All values below are estimates from a machine-learned model of what the named method would give, not calculations or measurements. Some random noise has been added.

System: Sn(100) on TiSi2(010) (C49 structure) with B at an areal density of 5.3 nm^-2 where the two meet (remark: not checked against measurements); functional: surrogate r2SCAN; relaxed separation energy per unit area: about 1.2 J/m2.
The surrogate HSE06 result for the stepwise interstitial binding energy of the defect in Ge (Fd-3m) made by adding an interstitial Mo atom to a monovacancy with two Bi substituted in its first shell (remark: all defects neutral) is 1.8 eV.
For the Ag_Ge substitutional defect adjacent to a single Re atom replacing Si in SiGe, ordered as zinc blende (the real alloy is random), we find the surrogate HSE06 binding energy (energy released when two neutral defects form a neutral pair) to be 1.4 eV.
Modelling Fe2P-type Pd2Si(0001) covered first with C impurities at 1.2e15 cm⁻² and then with Ir(001) (remark: not checked against measurements) with surrogate r2SCAN, one finds that the work of separation (relaxed separated slabs minus the joined interface, per unit area, with the impurity on its preferred side) is 1.9 J/m².
When Au at an interstitial site at the interface between NiAl (CsCl type) and Si(110) (remark: an idealized interface) is treated with surrogate r2SCAN, the segregation energy (energy change on moving the dopant from inside the semiconductor to its most stable interface site) is -2.40 eV.
For one Cu atom in an interstitial position next to S substituting for O in bixbyite Y2O3, the surrogate HSE06 neutral-pair binding energy (positive when the pair is more stable than its separate neutral parts) is about 0.5 eV.
Checked the surrogate r2SCAN work of separation for Na(110) bonded to TiO2-ended cubic perovskite-type SrTiO3(001) with S at 11.5 atoms per nm² in between (remark: not checked against measurements) and got 0.38 J/m².
Evaluating the neutral complex binding energy for ZnO containing the S_O substitutional defect and Si at a site normally held by O as nearest neighbours with surrogate HSE06 gives -0.02 eV.
